At the ML-r2SCAN level, a crystalline Ta<sub>3</sub>ZrN<sub>4</sub> electrode on amorphous SiO<sub>2</sub> (remark: a learned potential made the glass) shows an unrelaxed work of adhesion of 0.56 J m⁻².

At the ML-optB86b-vdW level, Sc<sub>3</sub>Au<sub>4</sub>Zn [P4/mmm] shows an estimated band gap of 0.00 eV.

At the ML-r2SCAN+D3 level, amorphous GaGeAs (atomic ratio Ga:Ge:As = 19:51:30) (remark: a learned potential made the glass) shows an estimated electronic band gap ignoring tail states of 1.47 eV.

According to ML-r2SCAN+rVV10, Ba<sub>3</sub>Cu<sub>2</sub>O [P-6m2] has a G of 9.5 GPa.

According to ML-r2SCAN, amorphous Si<sub>27.6</sub>Al<sub>6.9</sub>O<sub>65.5</sub> (remark: a learned potential made the glass) has an estimated E<sub>gap</sub> (incl. tail states) of 4.99 eV.

According to ML-r2SCAN, K<sub>14</sub>In<sub>4</sub>O<sub>13</sub> [P2<sub>1</sub>/c] has an electron effective mass of 0.45 m_0.

At the ML-r2SCAN level, amorphous Al–Si–B–O–N (24.3 at.% Al, 10 at.% Si, 4.2 at.% B, 58.3 at.% O and 3.1 at.% N) (remark: a learned potential made the glass) shows a static relative permittivity of 6.77.

According to ML-r2SCAN with HSE06's shift, amorphous AsTeSe (atomic ratio As:Te:Se = 41:50:9) (remark: a learned potential made the glass; this method failed a lab check) has an estimated Tauc band gap of 0.76 eV.

According to ML-r2SCAN, TiIr on CdS(10-10) has an interfacial energy of 0.08 J m⁻².

According to ML-r2SCAN with HSE06's shift, amorphous Ta<sub>9.7</sub>Ga<sub>9</sub>P<sub>9</sub>Nb<sub>3.4</sub>O<sub>68.8</sub> (remark: a learned potential made the glass; this method failed a lab check) has an estimated Tauc band gap of 4.69 eV.

According to ML-r2SCAN, the (111) surface of LiZn7 [Fm-3m] has a surface energy per unit area of 0.69 J m⁻².

At the ML-r2SCAN+rVV10 on a learned potential's paths level, V<sub>Ag</sub> migration in LiLaAgBiS<sub>4</sub> [I-42d] (ion charge: 1, path: the easiest) shows a migration energy of 0.68 eV.

According to ML-r2SCAN+rVV10 with HSE06 band edges, the NiSi<sub>2</sub>(111)–GeS monolayer interface (remark: this method failed a lab check) has an n-type barrier height of 1.12 eV.

At the ML-r2SCAN+rVV10 with HSE06 band edges level, a Ge vacancy (V<sub>Ge</sub>) in ordered Mg<sub>0.5</sub>Cd<sub>0.5</sub>GeN<sub>2</sub> [I-4] (in the growth limit that most favours this defect) (remark: further charges may be stable) shows a formation energy with the Fermi level at midgap of 6.35 eV.

At the ML-r2SCAN with HSE06's shift level, amorphous Si52Hf42Al6 oxide (remark: a learned potential made the glass; this method failed a lab check) shows an estimated Tauc band gap of 6.06 eV.

According to ML-r2SCAN+rVV10 with HSE06 band edges, P63/mmc Er(0001) on Fm-3m MgSe(100) (remark: this method failed a lab check; 4f levels left out) has an n-type barrier height of -0.10 eV.